Rough figures, taken from calculations and perturbed at random

Al2O3 (space group R-3c), C interstitial in the -2 charge state, corundum; approximate r2SCAN; energy barrier for diffusion (excluding formation) (in all three dimensions): 2.28 eV
bulk hexagonal BN, interstitially diffusing Fe [+1], unpaired electrons: 3; approximate r2SCAN; long-range migration barrier (within the (0 0 1) plane): 0.39 eV
Ge (space group Fd-3m), vacancy-mediated O diffusion, diamond-cubic, on Ge's site, paired with a vacancy of Ge, charge 0; approximate r2SCAN (remark: At the lowest form or the saddle a carrier is only weakly bound, and spreads over much of the supercell); long-range migration barrier (in all three dimensions): 1.3 eV